Learned estimates of DFT results for materials that may not exist (not simulated directly).

Crystal & Symmetry & Theory & k-linear spin-splitting coefficient of the valence band [eV Å] \\
\hline
K2UTiN4 & Cc & ML-r2SCAN+SOC & 0.1085 \\
BaAgTeF & P4/nmm & ML-r2SCAN+SOC & 0.0000 \\
Ag2NbS3 & P-1 & ML-r2SCAN+SOC & 0.0000 \\
Na₂Te₂O₇ & P222 & ML-r2SCAN+SOC & 0.0680 \\
KCa₂Cl₅ & Immm & ML-r2SCAN+SOC & 0.0000 \\
Li₃FeCuH₆ & R3̄m & ML-r2SCAN+SOC & 0.0000 \\
Zn₂Ga₂Te₂S₃ & P3̄m1 & ML-r2SCAN+SOC & 0.0000 \\
Tb₃Ag₃H₆S₇Br₄ & P2₁2₁2₁ & ML-r2SCAN+SOC & 0.0951 \\
BiSAt & Pnma & ML-r2SCAN+SOC & 0.0000 \\
BaSr₈As₆ & R3̄ & ML-r2SCAN+SOC & 0.0000 \\
Sn₃Te₃CSeO₄ & C2/m & ML-r2SCAN+SOC & 0.0000 \\
GaB₆AsSe₃S₁₀ & P1̄ & ML-r2SCAN+SOC & 0.0000 \\
SrMgNa₂Cl₆ & R3 & ML-r2SCAN+SOC & 0.0877 \\
CaTiNi2Bi2 & I-42d & ML-r2SCAN+SOC & 0.3006 \\
La₄Hf₃O₁₂ & P1̄ & ML-r2SCAN+SOC & 0.0000 \\
Sc2O2(SeO4) & I41/acd & ML-r2SCAN+SOC & 0.0000 \\
Tl₃Se₃S₈ & P6₃/mmc & ML-r2SCAN+SOC & 0.0000 \\
Al₄Te₃ & Pnnm & ML-r2SCAN+SOC & 0.0000 \\
CaIn₂F₄ & P2₁/m & ML-r2SCAN+SOC & 0.0000 \\
Cd₂Ga₂SnAsI₉ & P312 & ML-r2SCAN+SOC & 0.2528 \\
Bi4CoGa7O18 & P2 & ML-r2SCAN+SOC & 0.1211 \\
KMg₂CoH₈ & P3̄m1 & ML-r2SCAN+SOC & 0.0000 \\
MgPtSO2 & P3c1 & ML-r2SCAN+SOC & 0.2799 \\
CsAg₂BrCl₂ & P2₁/m & ML-r2SCAN+SOC & 0.0000 \\